A fitted model's guesses for known or invented materials (not simulated directly).

With ML-r2SCAN with HSE06's shift, we obtain for glassy Ge–P–S (28 at.% Ge, 32 at.% P and 40 at.% S) (remark: a learned potential made the glass; this method failed a lab check) a predicted optical band gap E_g from the Tauc plot of 1.55 eV.

Calculations on Sc₇CI₁₂ (space group R3, #146) with ML-r2SCAN+rVV10 yield a ΔH_f of -1.30 eV atom⁻¹.

With an ML model of the study of a defect (r2SCAN, against HSE06's band edges), we obtain for a lithium atom occupying a strontium lattice site (LiSr) in Sr₂LaGd₃Te₂Se₆ (space group I-42d, #122) (remark: further charges may be stable) a defect formation energy (DFE) with E_F at the center of the band gap, under defect-favoring growth conditions of 0.46 eV.

With ML-DFT-r2SCAN, we obtain for PbCu2(BO3)2 (space group Pccn) a hole effective mass of 6.4 m_0.

Calculations on Au3GaO4 (space group P-1) with ML-r2SCAN, quasi-harmonic to first order yield an average linear CTE at 300 K (r2SCAN) of 7.5 ×10⁻⁶ K⁻¹.

With ML-r2SCAN+rVV10, we obtain for NaBa₅Ca₂MnMo₇O₃₂ (space group P-4, #81) a shear modulus G of 24.9 GPa.

With ML-r2SCAN+rVV10, we obtain for the Ga_Si–Si_Ga double antisite in MnGa₁₄SiAs₁₆ (space group Cm, #8) (charge: 0) an energy cost of swapping two nearby atoms of -0.02 eV.

With ML-DFT-PBEsol, we obtain for K₂PdGa₇ (space group P-4m2, #115) a predicted band-gap energy of 0.00 eV.

With ML-r2SCAN on a learned potential's paths, we obtain for vacancy-mediated silicon self-diffusion in SiZn₂TeO₆ (space group C2/c, #15) (ion charge: 2, path: the easiest) a migration energy of 2.33 eV.

With ML-r2SCAN with hybrid band edges, we obtain for an a-Ta₂Hf₂O₉/Si stack (remark: a learned potential made the glass; this method failed a lab check) a ΔE_c (Ta₂Hf₂O₉ relative to Si) of 0.93 eV.

Calculations on HfGe(BS3)2 (space group R-3) with ML-DFT-r2SCAN yield a hole effective mass of 1.01 m_0.

Calculations on LaNi₂ (100) (Fd-3m) grown on SrIn₂P₂ (0001) (P6₃/mmc) with ML-r2SCAN+rVV10 (remark: this method failed a lab check) yield a work of separation of 2.48 J/m^2.

Calculations on an antimony atom occupying a tin lattice site (SbSn) in Cu₂ZnSnOSe₃ (space group Cm, #8) with ML-DFT-HSE06 (remark: further charges may be stable) yield a transition level ε(+/0) measured from the VBM of 0.48 eV.

Calculations on a RhAs contact to ZnS (001) with ML-DFT-r2SCAN yield a specific interfacial energy of 1.19 J/m^2.

Calculations on Au₂AgGe (space group P4/mmm, #123) with ML-DFT-r2SCAN yield a ΔH_f of 0.10 eV atom⁻¹.

With ML-r2SCAN+rVV10, we obtain for Cmc21 Ca3Ti2O7(100) on F-43m AlP(110) (remark: this method failed a lab check) a work of separation of 1.36 J/m^2.